Estimates for ideal, clean interfaces

Calculations on Fd-3m ZrMo2(100) on C2/c BiO2(100) with estimated r2SCAN+rVV10 (remark: this method failed a lab check: work of separation) yield a work of separation of 7.7 J/m².

Calculations on 1:2 ordered perovskite Ba₃MgNb₂O₉(01-11) covered by cubic RuAl(110) with estimated r2SCAN+rVV10 (remark: this method failed a lab check: work of separation) yield a work of separation of 1.6 J/m².